A fitted model's guesses.

formula; symmetry; functional; quasi-static Q_LSPR (−ε_1/ε_2) at 633 nm
intermetallic BaSr2In9; R-3m; ML-r²SCAN; 0.80
strontium magnesium platinum germanide (Sr2MgPt6Ge); C2/m; ML-r²SCAN; 0.02
ZnAuBi; F-43m; ML-r²SCAN; 0.23
intermetallic SrPt2Ga2; I4/mmm; ML-r²SCAN; 0.91
Hf4Fe2As6Se7; P4mm; ML-r2SCAN+rVV10; 0.00
Ca2Ge2Hf; C2/m; ML-r²SCAN; 0.00
hafnium sulfide (Hf9S2); I41/amd; ML-r²SCAN; 0.01
strontium indium nickel germanide (Sr15In6Ni10Ge4); C2/m; ML-r²SCAN; 0.19
intermetallic NiPd8PtAu10; P4/mmm; ML-r²SCAN; 0.58
intermetallic Mg2AuCu3; R-3m; ML-r²SCAN; 1.44
Lu4NiAu3Pb4; P-43m; ML-r²SCAN; 0.02
Sr2Ta6Nb6Zn15W2; R-3m; ML-r²SCAN; 0.03
Na3Bi2P5Rh5; P-3m1; ML-r²SCAN; 0.01
intermetallic Al5RuGa6; Immm; ML-r²SCAN; 0.13
intermetallic Y2Ni3Ru; P63/mmc; ML-r²SCAN; 0.09
intermetallic Ca2PdIn8; P4/mmm; ML-r²SCAN; 1.12
intermetallic Nb12PdPt3; Pmmm; ML-r²SCAN; 0.17
Ba2Cu7Ni4SnSb4; Cm; ML-r²SCAN; 0.13
NbFe2Bi3P6Pt9; Imm2; ML-r²SCAN; 0.02
La2YSi3AsPd4; P3m1; ML-r²SCAN; 0.04
intermetallic Mg3Pd4Cu2; P-3m1; ML-r²SCAN; 0.80
barium nickel germanide (Ba2Ni3Ge2); Pmma; ML-r²SCAN; 0.16
Y3Ta18Zn33Ir3C10; P-43n; ML-r²SCAN; 0.01
scandium iridium antimonide (Sc5IrSb4); Immm; ML-r²SCAN; 0.01